{"formula": "amorphous SiO2/HfO2 gate stack with 75% Ti–25% Hg oxide dipole layer", "xc": "ML-r2SCAN", "remark": "a learned potential made the glass; this method failed a lab check; the HfO2 is largely crystalline", "change in threshold voltage [V]": -0.425}
{"formula": "hexagonal BeO(10-10)/hcp Er(10-10) interface, fit 3", "xc": "ML-r2SCAN+rVV10", "remark": "this method failed a lab check", "work of separation (WoS) [J/m2]": 1.58}